Estimates for ideal, clean interfaces

compound, method, remark, work of separation [J/m²]
LaB6(111) grown on NiTe2(0001), estimated r2SCAN+rVV10, -, 0.7
R-3m TlBiS2(10-14) on C2/m Al2O3(100), estimated r2SCAN+rVV10, -, 0.45
Ti2O3(01-12) grown on ZrB12(110), estimated r2SCAN+rVV10, -, 2.98
tetragonal HfO2(001) grown on ZnSiN2(010), estimated r2SCAN+rVV10, -, 3.01
I4/mmm Pt2Si(100) on I41/a BaMoO4(001), estimated r2SCAN+rVV10, this method failed a lab check: work of separation, 0.59
Pt(111) grown on MnAs(10-11), estimated r2SCAN+rVV10, -, 3.21
YB6(110) grown on TaO2(101), estimated r2SCAN+rVV10, -, 2.35
YP(100) grown on Mo(100), estimated r2SCAN+rVV10, -, 2.71
P63/mmc BaAgSb(11-20) on R-3m RbHoSe2(10-14), estimated r2SCAN+rVV10, -, 0.64
Au(111)/Mo2B(101) interface, estimated r2SCAN+rVV10, "this method has passed no lab check, and failed one on pairs that react", 3.2
NiAl(110) grown on TiAl(001), estimated r2SCAN+rVV10, -, 4.12
TiIr3(111) grown on CoSn(0001), estimated r2SCAN+rVV10, -, 5.14
CaMg2Sb2(0001) grown on TlInSe2(100), estimated r2SCAN+rVV10, -, 0.4
TaO2(100) grown on TiSi(110), estimated r2SCAN+rVV10, -, 1.67
ZnO(11-20) grown on La2Sn2O7(100), estimated r2SCAN+rVV10, -, 1.4
MgSiN2(100) grown on RbTmS2(10-11), estimated r2SCAN+rVV10, -, 1.03
Li2CeP2(0001) grown on As2Te3(001), estimated r2SCAN+rVV10, -, 0.45
Pb(111)/MgWO4(010) interface, estimated r2SCAN+rVV10, this method failed a lab check: a work of adhesion's change between two substrates, 0.39
Li(110)/CaZrO3(001) interface, estimated r2SCAN+rVV10, this method failed a lab check: a work of adhesion's change between two substrates, 1.12
I4/mmm Gd2BiO2(001) on P-3m1 CaMg2As2(10-11), estimated r2SCAN+rVV10, this method failed a lab check: work of separation, 1.06
Fd-3m YIr2(111) on C2/m Sc2Si2O7(110), estimated r2SCAN+rVV10, this method failed a lab check: work of separation, 1.6
P4/mmm FePt(001) on P6/mmm ThNi2(10-10), estimated r2SCAN+rVV10, -, 4.66
NbAs(001) grown on BaO(100), estimated r2SCAN+rVV10, this method failed a lab check: work of separation, 1.43
Cr2O3(0001) grown on NaBr(100), estimated r2SCAN+rVV10, -, 0.8